| Compound | Symmetry | Method | ρλ along the worst axis [×10⁻¹⁶ Ω m²] |
|---|---|---|---|
| Rh3Pt3La2Ca | Pm | ML-DFT-r2SCAN | 25 |
| Y3SrBa3Te8 | R-3m | ML-r2SCAN+rVV10 | 59 |
| Y4P2S | R-3m | ML-r2SCAN+rVV10 | 89 |
| CoCu6Sn2PPt | Cm | ML-DFT-r2SCAN | 27 |
| Pd8IrAl4Ti3Hf3 | Pm | ML-DFT-r2SCAN | 47 |
| Co5VTi2B2 | P4/mbm | ML-DFT-r2SCAN | 36 |
| PdPt2Ca8 | C2/m | ML-DFT-r2SCAN | 35 |
| Ir4Nb5Ge4 | I4/m | ML-DFT-r2SCAN | 27 |
| Sn2AgCoSc2 | Pmc21 | ML-r2SCAN+rVV10 | 63 |
| GaAg2Ca | C2 | ML-DFT-r2SCAN | 37 |
| Zn2Ga2Sc | P21/m | ML-DFT-r2SCAN | 32 |
| Hf5Y | Immm | ML-DFT-r2SCAN | 32 |
| FeY2LaGa | P4/mmm | ML-DFT-r2SCAN | 26 |
| AlY4PTe2 | P2/m | ML-DFT-r2SCAN | 61 |
| S2Pt4Ge3As | P4mm | ML-DFT-r2SCAN | 65 |
| YPt2Ga | P4/mmm | ML-DFT-r2SCAN | 18 |